BaY₂Se₄ (Pnma, No. 62) was studied in ML-r2SCAN+rVV10, where its effective electron mass in the c direction equals 0.64 m₀.

Within ML-r²SCAN, radium fluoride (I4₁/amd, No. 141) is found to have an effective electron mass in the c direction of 0.47 m₀.

HfCaI₆ (P3̄1m, No. 162) was studied in ML-r2SCAN+U+rVV10, where its effective electron mass in the c direction equals 1.30 m₀.

Rb₂SnBrCl₃ (I4mm, No. 107) was studied in ML-r2SCAN+rVV10, where its effective electron mass in the c direction equals 5.7 m₀.

Within ML-r2SCAN+rVV10, Ba₅NdTaH₂O₁₀ (I4̄2d, No. 122) is found to have an effective electron mass in the c direction of 1.54 m₀.

Within ML-r2SCAN+rVV10, Cs3K5H8 (R-3m) is found to have an effective electron mass in the c direction of 0.54 m₀.

MgAlGaSe4 (I-4) was studied in ML-r2SCAN+rVV10, where its effective electron mass in the c direction equals 0.29 m₀.

Within ML-r²SCAN, LiCaB₉ (P4/mmm, No. 123) is found to have an effective electron mass in the c direction of 0.40 m₀.

Within ML-r2SCAN+rVV10, ZnAu2Cl4 (I-42m) is found to have an effective electron mass in the c direction of 0.35 m₀.

MnSnF₄ (I4₁md, No. 109) was studied in ML-r2SCAN+U, where its effective electron mass in the c direction equals 1.33 m₀.

Within ML-r2SCAN+rVV10, RbCa10Cd4SbP8 (Cm) is found to have an effective electron mass in the c direction of 0.66 m₀.

RbAgZrS3 (P21/m) was studied in ML-r2SCAN+rVV10, where its effective electron mass in the c direction equals 3.3 m₀.

V2O5 (Cmcm) was studied in ML-r²SCAN, where its effective electron mass in the c direction equals 6.0 m₀.

K₄RaV₂S₈ (P1, No. 1) was studied in ML-r2SCAN+rVV10, where its effective electron mass in the c direction equals 3.8 m₀.

LaAu3F12 (R-3c) was studied in ML-r²SCAN, where its effective electron mass in the c direction equals 6.9 m₀.

Within ML-r2SCAN+rVV10, CsTlHg₂Se₄ (P2₁, No. 4) is found to have an effective electron mass in the c direction of 0.29 m₀.